{"formula": "MnCu4Ag", "sg": "Pmmm", "xc": "ML-r²SCAN", "intensity reflection coefficient at 650 nm [%]": 65.5}
{"formula": "Y8GaSe3O4", "sg": "R-3m", "xc": "ML-r²SCAN", "intensity reflection coefficient at 650 nm [%]": 46.6}
{"formula": "Mg3Si", "sg": "Pm-3m", "xc": "ML-r²SCAN", "intensity reflection coefficient at 650 nm [%]": 63.3}
{"formula": "Ba2Pt6MgAs", "sg": "C222", "xc": "ML-r²SCAN", "intensity reflection coefficient at 650 nm [%]": 49.5}